Estimates, from a fitted model

Importantly, the ML-estimated thermal conductivity κ of Ba$_{2.96}$Nd$_{1.04}$Bi$_3$ is 0.68 W/(m K).